Cd₃Zn₄K₉F₂₃ (space group P4̄2₁m, No. 113); ML-r²SCAN and HSE06; electronic dielectric constant: 2.12